Surrogate-model predictions

ML-HSE06 hybrid DFT run on α-aluminum oxide [R-3c], hafnium-scandium pair (Hf_Al–Sc_Al) (remark: shallow levels aren't counted) finished: transition level above valence band (0/-1) = 6.76 eV
surrogate HSE06 hybrid DFT run on ZrSiO4 [I41/amd], Na on Zr's site next to interstitial Fe (remark: shallow levels aren't counted) finished: transition level above valence band (0/-1) = 1.76 eV